Machine-learning estimates, not calculations

estimated r²SCAN+rVV10 predicts that P-3m1 SrZn2P2(0001) on R-3 MgPSe3(0001) has a work of separation of 0.29 J/m².
estimated r²SCAN+rVV10 gives an orthorhombic antimony selenide (100)/cubic YNiBi (110) stack a work of separation of 1.11 J/m².
estimated r²SCAN+rVV10 predicts that a MoSi2-type TaNi2 (001)/fluorite-type nickel disilicide (110) stack has a work of separation of 4.07 J/m².
estimated r²SCAN+rVV10 predicts that a fcc copper (111)/cubic Nb3Pt (111) stack has a work of separation of 3.64 J/m².
estimated r²SCAN+rVV10 gives titanium nitride (001)/nickel monosilicide (011) (MnP structure) (remark: this method has passed no lab check, and failed one on pairs that react) a work of separation of 1.74 J/m².
estimated r²SCAN+rVV10 predicts that I4/mmm VNi3(101) on P63/mmc Re(0001) has a work of separation of 5.29 J/m².
estimated r²SCAN+rVV10 predicts that nickel (111)/lead fluoride (110) (fluorite structure) (remark: this method failed a lab check: a work of adhesion's change between two substrates) has a work of separation of 0.74 J/m².
estimated r²SCAN+rVV10 predicts that a hexagonal cobalt (0001)/tetragonal InGaSb2 (100) [zincblende (110)] stack (remark: this method failed a lab check: work of separation) has a work of separation of 1.95 J/m².
estimated r²SCAN+rVV10 gives an orthorhombic silver thiophosphate (100)/trigonal beryllium fluoride (10-11) stack a work of separation of 0.44 J/m².
estimated r²SCAN+rVV10 predicts that nickel monoaluminide (110)/cadmium fluoride (111) (fluorite structure) (remark: this method failed a lab check: a work of adhesion's change between two substrates) has a work of separation of 0.99 J/m².
estimated r²SCAN+rVV10 gives F-43m CuI(111)B on Fm-3m SrCl2(111) a work of separation of 0.2 J/m².
estimated r²SCAN+rVV10 predicts that a hexagonal palladium monotelluride (0001)/cubic strontium chloride (111) stack (remark: this method failed a lab check: work of separation) has a work of separation of 0.38 J/m².
estimated r²SCAN+rVV10 gives a cubic FeNi3 (110)/cubic iridium (111) stack a work of separation of 4.61 J/m².
estimated r²SCAN+rVV10 predicts that a tetragonal Cu2HgGeS4 (001)/cubic copper(I) chloride (100) stack has a work of separation of 0.98 J/m².
estimated r²SCAN+rVV10 predicts that an AlB2-type yttrium disilicide (11-20)/cubic copper(I) bromide (110) stack (remark: this method failed a lab check: work of separation) has a work of separation of 1 J/m².
estimated r²SCAN+rVV10 gives an orthorhombic titanium monosilicide (210)/orthorhombic CsCuO (100) stack (remark: this method failed a lab check: work of separation) a work of separation of 1.48 J/m².
estimated r²SCAN+rVV10 gives a bcc tungsten (110)/fcc gold (110) stack a work of separation of 3.41 J/m².
estimated r²SCAN+rVV10 predicts that a hexagonal aluminum diboride (0001)/trigonal AgScSe2 (0001) stack (remark: this method failed a lab check: work of separation) has a work of separation of 1.36 J/m².
estimated r²SCAN+rVV10 gives a tetragonal Y2BiO2 (001)/perovskite potassium magnesium hydride (100) stack (remark: this method failed a lab check: work of separation) a work of separation of 0.72 J/m².
estimated r²SCAN+rVV10 gives P-6m2 NbN(10-10) on Immm Nb3B4(001) a work of separation of 3.72 J/m².
estimated r²SCAN+rVV10 gives a bcc tungsten (110)/rhombohedral AgScO2 (01-12) stack (remark: this method failed a lab check: work of separation) a work of separation of 2.42 J/m².
estimated r²SCAN+rVV10 predicts that an orthorhombic Zr3AlN (001)/tetragonal tribarium silicate (110) stack (remark: this method failed a lab check: work of separation) has a work of separation of 1.95 J/m².
estimated r²SCAN+rVV10 gives an orthorhombic Pd3Te2 (021)/cubic rubidium selenide (111) stack (remark: this method failed a lab check: work of separation) a work of separation of 0.57 J/m².
estimated r²SCAN+rVV10 predicts that a B2 HoRh (110)/orthorhombic silver metasilicate (001) stack (remark: this method failed a lab check: work of separation) has a work of separation of 3 J/m².
estimated r²SCAN+rVV10 gives a tetragonal ditantalum silicide (112)/orthorhombic SrCaSn (001) stack (remark: this method failed a lab check: work of separation) a work of separation of 2.09 J/m².
estimated r²SCAN+rVV10 gives an orthorhombic SrCaSi (100)/trirutile magnesium tantalate (100) stack a work of separation of 1.12 J/m².
estimated r²SCAN+rVV10 gives a cubic strontium selenide (100)/cubic cadmium selenide (100) stack a work of separation of 0.69 J/m².
estimated r²SCAN+rVV10 predicts that a tetragonal Ti5Si4 (101)/orthorhombic vanadium monoboride (010) stack has a work of separation of 4.83 J/m².
estimated r²SCAN+rVV10 gives P6/mmm SrPd5(10-10) on Fdd2 PdF4(010) (remark: this method failed a lab check: work of separation) a work of separation of 3.98 J/m².
estimated r²SCAN+rVV10 predicts that an orthorhombic molybdenum trioxide (100)/orthorhombic antiperovskite Ba3GeO (010) stack has a work of separation of 2.69 J/m².
estimated r²SCAN+rVV10 predicts that an A15 trichromium silicide (100)/tetragonal thorium oxytelluride (001) stack (remark: this method failed a lab check: work of separation) has a work of separation of 1.07 J/m².
estimated r²SCAN+rVV10 predicts that a half-Heusler VFeSb (100)/orthorhombic calcium zirconate (010) stack has a work of separation of 1.7 J/m².